Surrogate-model predictions

At the ML-estimated r2SCAN+rVV10 level, tetragonal PrOI (001) grown on trigonal La$_{2}$O$_{2}$S (01$\bar{1}$1) shows an interfacial work of separation of 0.23 J m-2.
According to ML-estimated r2SCAN+rVV10, body-centered cubic Ta (110) grown on rhombohedral CsICl$_{2}$ (10$\bar{1}$1) (remark: this method failed a lab check: work of separation) has an interfacial work of separation of 2.32 J m-2.
According to ML-estimated r2SCAN+rVV10, Fm-3m YPo(100) on Pnma YF3(010) (remark: this method failed a lab check: work of separation) has an interfacial work of separation of 0.26 J m-2.
At the ML-estimated r2SCAN+rVV10 level, cubic PtSn$_{2}$ (111) grown on trigonal MgBe$_{2}$N$_{2}$ (0001) (remark: this method failed a lab check: work of separation) shows an interfacial work of separation of 0.39 J m-2.
At the ML-estimated r2SCAN+rVV10 level, cubic CoAl (110) grown on orthorhombic CaNb$_{2}$O$_{4}$ (011) (remark: this method failed a lab check: work of separation) shows an interfacial work of separation of 1.99 J m-2.
At the ML-estimated r2SCAN+rVV10 level, orthorhombic YSi (001) grown on tetragonal NbPd$_{3}$ (001) shows an interfacial work of separation of 3.23 J m-2.
At the ML-estimated r2SCAN+rVV10 level, Pm-3m YbIn(110) on P6/mmm HfB2(11-20) shows an interfacial work of separation of 2.82 J m-2.
At the ML-estimated r2SCAN+rVV10 level, Fm-3m NiSi2(111) on P63/mcm Hf5Ge3(0001) shows an interfacial work of separation of 3.1 J m-2.
According to ML-estimated r2SCAN+rVV10, hexagonal La (0001) grown on B2 TmTl (100) has an interfacial work of separation of 2.35 J m-2.
At the ML-estimated r2SCAN+rVV10 level, hexagonal Ti$_{2}$AlC (0001) grown on hexagonal LiO (0001) (remark: this method failed a lab check: work of separation) shows an interfacial work of separation of 10.87 J m-2.
At the ML-estimated r2SCAN+rVV10 level, hexagonal Hf$_{3}$Al$_{3}$C$_{5}$ (0001) grown on face-centered cubic Pd (110) shows an interfacial work of separation of 4.61 J m-2.
According to ML-estimated r2SCAN+rVV10, CoAl(110) on PbO(001) (litharge structure) (remark: this method failed a lab check: a work of adhesion's change between two substrates) has an interfacial work of separation of 0.75 J m-2.
At the ML-estimated r2SCAN+rVV10 level, tetragonal CuAl$_{2}$ (110) grown on face-centered cubic Pb (100) shows an interfacial work of separation of 1.29 J m-2.
According to ML-estimated r2SCAN+rVV10, B2 TmTl (110) grown on rhombohedral Sb (0001) has an interfacial work of separation of 1.2 J m-2.
At the ML-estimated r2SCAN+rVV10 level, hexagonal Li$_{3}$As (10$\bar{1}$0) grown on trigonal Mg$_{4}$Ta$_{2}$O$_{9}$ (0001) shows an interfacial work of separation of 1.04 J m-2.
According to ML-estimated r2SCAN+rVV10, cubic Fe (100) grown on trirutile-type MgTa$_{2}$O$_{6}$ (100) (remark: this method failed a lab check: work of separation) has an interfacial work of separation of 1.29 J m-2.